Surrogate-model predictions

Pnma IrSi(010) on Fm-3m Co2FeAl(110)
functional: ML-predicted r2SCAN+rVV10
work per unit area to separate the interface into two free surfaces: 3.94 J/m2

ScS(100) [Fm-3m] on top of Mo(111) [Im-3m]
functional: ML-predicted r2SCAN+rVV10
work per unit area to separate the interface into two free surfaces: 2.51 J/m2